Estimates, from a fitted model

Columns: ML-estimated thermal conductivity [W/m·K]; ML-estimated Youngs modulus [GPa]; ML-estimated melting point [kelvin]; ML-estimated formation enthalpy [eV/atom]
Li4PbCl6 0.73 32.1 750 -1.79
SrRb2Cr2O8 1.57 46.0 1200 -2.26
Mg3Sn2Te7 0.91 36.2 980 -0.62
K3Al3As4 2.88 39.7 1300 -0.71
Sc1.26Yb0.74Si2O7 5.1 203 2100 -3.52
CaGeN2 13.4 164 1800 -0.84
AlInTe3 0.82 34.8 1000 -0.55
Ca4.97Er0.03Sb3O12F 2.07 128 2000 -2.72
Ag3In2Br9 0.399 16.9 570 -0.82
Cu3NbS3.65O0.35 2.87 63 1400 -0.74
CeMn2NbO6 1.96 155 1900 -2.83
KLuO2 5.8 148 2200 -3.08
CaYMnIrO6 3.01 167 1800 -2.49
YPdSb0.98F0.02 2.14 113 1700 -1.22
Zr0.6Ti0.4CoSb 12.1 196 1800 -0.72
SrMg(CS3)2 (R-3, #148) 1.64 41.3 940 -0.86